Surrogate-model predictions

compound & symmetry & case & method & result \\
\hline
wurtzite GaN & P63mc & C on Ga's site next to N on Ga's site & surrogate HSE06 hybrid DFT & binding energy of the complex (positive = bound) for (C_Ga–N_Ga)[1+] formed from C_Ga[1+] + N_Ga[0] 1.66 eV \\
α-Al2O3 & R-3c & Li on Al's site next to interstitial Mn & ML-estimated HSE06 hybrid DFT & binding energy of the complex (positive = bound) for (Li_Al–Mn_i)[1-] formed from Li_Al[2-] + Mn_i[1+] 1.51 eV \\
diamond cubic Si & #227 & arsenic–beryllium defect pair (As_Si–Be_i) & estimated HSE06 hybrid DFT & binding energy of the complex (positive = bound) for (As_Si–Be_i)[1+] formed from As_Si[1+] + Be_i[0] 0.29 eV \\
quartz-type GeO2 & - & hafnium–iron defect pair (Hf_Ge–Fe_i) & ML-HSE06 hybrid DFT & binding energy of the complex (positive = bound) for EF at the CBM 0.33 eV \\
wurtzite ZnO & #186 & rhenium–zinc defect pair (Re_Zn–Zn_i) & surrogate HSE06 hybrid DFT & binding energy of the complex (positive = bound) for EF at the VBM -2.42 eV \\
m-HfO2 & - & lanthanum–fluorine defect pair (La_Hf–F_i) & ML-HSE06 hybrid DFT & binding energy of the complex (positive = bound) for EF at the CBM 0.43 eV \\
zinc-blende InP & #216 & chlorine–antimony defect pair (Cl_P–Sb_In) & estimated HSE06 hybrid DFT & binding energy of the complex (positive = bound) for EF at the CBM 0.99 eV \\
zinc-blende CdTe & - & vacancy–fluorine defect pair (V_Te–F_i) & surrogate HSE06 hybrid DFT & binding energy of the complex (positive = bound) for (V_Te–F_i)[1+] formed from V_Te[2+] + F_i[1-] 1.12 eV \\
zinc-blende SiGe & - & gallium–platinum defect pair (Ga_Si–Pt_Si), an ordered alloy & ML-estimated HSE06 hybrid DFT & binding energy of the complex (positive = bound) for (Ga_Si–Pt_Si)[0] formed from Ga_Si[1-] + Pt_Si[1+] 0.28 eV \\
c-In2O3 & - & carbon–hydrogen defect pair (C_In–H_i) & surrogate HSE06 hybrid DFT & binding energy of the complex (positive = bound) for (C_In–H_i)[1+] formed from C_In[1+] + H_i[1+] + e⁻ 1.24 eV \\
diamond-cubic Ge & - & silicon–zinc defect pair (Si_Ge–Zn_Ge) & ML-predicted HSE06 hybrid DFT & binding energy of the complex (positive = bound) for EF at the CBM -0.05 eV \\
wurtzite AlN & - & tantalum–zirconium defect pair (Ta_Al–Zr_Al) & ML-HSE06 hybrid DFT & binding energy of the complex (positive = bound) for (Ta_Al–Zr_Al)[1+] formed from Ta_Al[0] + Zr_Al[1+] 0.84 eV \\
ZrSiO4 & #141 & antimony–cobalt defect pair (Sb_Si–Co_i) & ML-HSE06 hybrid DFT & binding energy of the complex (positive = bound) for (Sb_Si–Co_i)[0] formed from Sb_Si[1-] + Co_i[1+] 1.02 eV \\
monoclinic ZrO2 & - & copper–tantalum defect pair (Cu_Zr–Ta_Zr) & surrogate HSE06 hybrid DFT & binding energy of the complex (positive = bound) for (Cu_Zr–Ta_Zr)[2+] formed from Cu_Zr[1+] + Ta_Zr[1+] 0.02 eV \\
InGaZnO4 & #10 & beryllium–lithium defect pair (Be_Ga–Li_Zn), an ordered alloy & surrogate HSE06 hybrid DFT & binding energy of the complex (positive = bound) for (Be_Ga–Li_Zn)[1+] formed from Be_Ga[1+] + Li_Zn[0] 0.55 eV \\
4H-SiC & P63mc & B on Si's site next to Pt on Si's site & ML-predicted HSE06 hybrid DFT & binding energy of the complex (positive = bound) for (B_Si–Pt_Si)[3-] formed from B_Si[1-] + Pt_Si[2-] -0.67 eV \\
diamond (C) & - & strontium–hydrogen defect pair (Sr_C–H_i) & ML-estimated HSE06 hybrid DFT & binding energy of the complex (positive = bound) for neutral defects 3.66 eV \\
tetragonal SrTiO3 & #140 & lanthanum–zirconium defect pair (La_Ti–Zr_Sr) & ML-estimated HSE06 hybrid DFT & binding energy of the complex (positive = bound) for EF at the CBM 0.16 eV \\
ceria (CeO2) & #225 & arsenic–sodium defect pair (As_Ce–Na_i) & estimated HSE06 hybrid DFT & binding energy of the complex (positive = bound) for neutral defects 1.77 eV \\
HfSiO4 & I41/amd & C on O's site next to Ta on Hf's site & ML-HSE06 hybrid DFT & binding energy of the complex (positive = bound) for (C_O–Ta_Hf)[0] formed from C_O[1-] + Ta_Hf[1+] 1.34 eV \\
CuAu-type InGaAs2 & - & gallium–indium divacancy (V_Ga–V_In), an ordered alloy & surrogate HSE06 hybrid DFT & binding energy of the complex (positive = bound) for EF at the VBM 1.31 eV \\
tungstenite (WS2) & #194 & boron–molybdenum defect pair (B_W–Mo_W) & ML-predicted HSE06 hybrid DFT & binding energy of the complex (positive = bound) for (B_W–Mo_W)[1-] formed from B_W[1-] + Mo_W[0] -0.06 eV \\
α-quartz SiO2 & - & selenium–zirconium defect pair (Se_O–Zr_Si) & estimated HSE06 hybrid DFT & binding energy of the complex (positive = bound) for EF at the CBM 1.16 eV \\
β-Si3N4 & - & phosphorus–nitrogen defect pair (P_Si–N_i) & ML-HSE06 hybrid DFT & binding energy of the complex (positive = bound) for neutral defects 3.81 eV \\
A-La2O3 & - & barium–chromium defect pair (Ba_La–Cr_i) & ML-estimated HSE06 hybrid DFT & binding energy of the complex (positive = bound) for (Ba_La–Cr_i)[0] formed from Ba_La[1-] + Cr_i[1+] 0.37 eV \\
rutile (TiO2) & - & gallium–hafnium defect pair (Ga_Ti–Hf_Ti) & estimated HSE06 hybrid DFT & binding energy of the complex (positive = bound) for (Ga_Ti–Hf_Ti)[1-] formed from Ga_Ti[1-] + Hf_Ti[0] -0.04 eV \\
rhombohedral LaAlO3 & - & phosphorus–vacancy defect pair (P_Al–V_O) & ML-predicted HSE06 hybrid DFT & binding energy of the complex (positive = bound) for neutral defects 0.74 eV \\
C-type Sc2O3 & - & zinc–nickel defect pair (Zn_Sc–Ni_i) & ML-estimated HSE06 hybrid DFT & binding energy of the complex (positive = bound) for EF at the CBM 0.74 eV \\
zinc-blende GaP & #216 & carbon–iron defect pair (C_P–Fe_i) & ML-estimated HSE06 hybrid DFT & binding energy of the complex (positive = bound) for neutral defects 1.83 eV \\
β-Ga2O3 & #12 & iodine–nickel defect pair (I_O–Ni_i) & ML-estimated HSE06 hybrid DFT & binding energy of the complex (positive = bound) for (I_O–Ni_i)[5+] formed from I_O[3+] + Ni_i[2+] -1.47 eV \\
HfZrO4 & #7 & yttrium–vacancy defect pair (Y_Hf–V_Hf), an ordered alloy & surrogate HSE06 hybrid DFT & binding energy of the complex (positive = bound) for (Y_Hf–V_Hf)[2-] formed from Y_Hf[1-] + V_Hf[1-] 0.08 eV \\
2H-WSe2 & - & molybdenum–sodium defect pair (Mo_W–Na_W) & ML-HSE06 hybrid DFT & binding energy of the complex (positive = bound) for (Mo_W–Na_W)[0] formed from Mo_W[0] + Na_W[0] 0.14 eV \\